Estimates from a network trained on simulations for possibly hypothetical materials

palladium(111)/barium tungstate (001); ML-r²SCAN+rVV10 with HSE06 band edges; electron barrier height: 2.7 eV
iridium(001)/lithium chloride (001); ML-r²SCAN+rVV10 with HSE06 band edges; electron barrier height: 4.2 eV